* Mg5SiSb2 in I-4m2, No. 119: ML-r2SCAN low-frequency dielectric constant 21.7
* Pt with V in solid solution (450 K): ML-r2SCAN free energy change per solute atom on segregation from the bulk to grain boundaries -0.01 eV
* TlCu4Te2Br13 in R-3, No. 148: ML-r2SCAN+rVV10 predicted Eg 1.27 eV
* H7C9N2ClO2 in P-1, No. 2: ML-HSE06 predicted Eg 3.34 eV
* SrNiPtGa2 in P4/nmm: ML-r2SCAN intraband plasma frequency 4.45 eV
* amorphous La-Si-Hf-O-N (cation ratio La:Si:Hf = 59:22:19, N/(N+O) = 0.05): ML-r2SCAN with HSE06's shift (remark: a learned potential made the glass; this method failed a lab check) predicted band gap energy by the Tauc method 4.80 eV
* LaAl3C2N2 in Cm, No. 8: ML-r2SCAN electronic part of the relative permittivity (εel) 8.3
* CoPdGa3 in P3m1: ML-r2SCAN shear modulus G 58 GPa